Machine-learning estimates, not calculations

Within surrogate r2SCAN+rVV10, V (110)/Pt₂B (0001) is found to have a work of interfacial separation of 5.2 J m⁻².
P4/mmm TiAlN2(001) [rock salt (100)] on Pmmn CuTe(001) was studied in surrogate r2SCAN+rVV10, where its work of interfacial separation equals 1.2 J m⁻².
Within surrogate r2SCAN+rVV10, R-3c LaAlO3(10-14) on Pnma LaGaO3(100) is found to have a work of interfacial separation of 3.4 J m⁻².
Within surrogate r2SCAN+rVV10, Cmcm ScGe(111) on I-42d CuGaSe2(103) (remark: this method failed a lab check: work of separation) is found to have a work of interfacial separation of 1.4 J m⁻².
Within surrogate r2SCAN+rVV10, a film of Cu₃Au (111) on rock salt-type LiF (110) (remark: this method failed a lab check: a work of adhesion's change between two substrates) is found to have a work of separation (WoS) of 0.5 J m⁻².
Ti₂AlC (0001)/NbIr (101) was studied in surrogate r2SCAN+rVV10, where its work of interfacial separation equals 4.8 J m⁻².
Within surrogate r2SCAN+rVV10, a film of Ni (001) on ζ-Fe2N-type Mo₂C (110) (remark: this method has passed no lab check, and failed one on pairs that react) is found to have a work of separation (WoS) of 4.2 J m⁻².
Within surrogate r2SCAN+rVV10, Zr₂InN (101̄0)/In₂Ge₂O₇ (010) (remark: this method failed a lab check: work of separation) is found to have a work of interfacial separation of 2.2 J m⁻².
NiGe (001)/hexagonal CdS (112̄0) was studied in surrogate r2SCAN+rVV10 (remark: this method failed a lab check: work of separation), where its work of interfacial separation equals 0.8 J m⁻².
ScRh₃ (111)/Ni₃S₂ (101̄1) was studied in surrogate r2SCAN+rVV10, where its work of interfacial separation equals 2.8 J m⁻².
P43212 ZnP2(001) on P-3m1 Hf2N2S(01-11) was studied in surrogate r2SCAN+rVV10, where its work of interfacial separation equals 0.6 J m⁻².
Ag (110)/MoB₂ (101̄1) was studied in surrogate r2SCAN+rVV10, where its work of interfacial separation equals 2.5 J m⁻².
Os (101̄0)/MoB₂ (011̄2) was studied in surrogate r2SCAN+rVV10, where its work of interfacial separation equals 4.4 J m⁻².
I41/amd Sn(110) on R-3m BaNiF6(11-20) was studied in surrogate r2SCAN+rVV10 (remark: this method failed a lab check: work of separation), where its work of interfacial separation equals 1.6 J m⁻².
Within surrogate r2SCAN+rVV10, LaPb₃ (100)/PbSb₂O₆ (101̄2) (remark: this method failed a lab check: work of separation) is found to have a work of interfacial separation of 2.2 J m⁻².
Within surrogate r2SCAN+rVV10, a film of Ce (111) on pseudobrookite-type Ta₃N₅ (110) (remark: this method failed its lab check) is found to have a work of separation (WoS) of 2.9 J m⁻².